Estimates, from a fitted model

# ML-estimated refractive index n; ML-estimated static relative permittivity; ML-estimated band gap [electron-volts]
CrTlAgO4: 2.4, 12, 1.9
SbHO2: 2.0, 13, 3.4
Na3ZnPCO7: 1.5, 7.3, 5.5
K2Zn2Se3O12 (P2_13, No. 198): 1.6, 7.0, 4.5
Li4SnTe4: 2.5, 10, 1.4
AgCa2O10Ta3: 2.1, 42, 3.7
Zn0.986Te0.755Sm0.1813Dy0.0777: 3.7, 19, 0.77
Ca3Cr2(SeO4)3: 1.8, 9, 3.0
Rb3AlInP3: 2.6, 11, 1.6
Pb0.8Cd0.2F2 (Fm-3m, No. 225): 1.7, 24, 5.4
K3TeIO8: 1.7, 9, 3.3
KCdI3 (Pnma): 2.0, 9, 3.1
Ce6Ge(SiS7)2: 2.4, 14, 2.3
CsSn3BO8: 1.9, 12, 3.8
KBr(CN)2: 1.5, 5.4, 5.5
Cs2Co2S3O12 (P2_13, No. 198): 1.6, 6.2, 3.9
Hf0.0336Mg0.056Zr0.0224Al0.888N: 2.2, 11, 5.3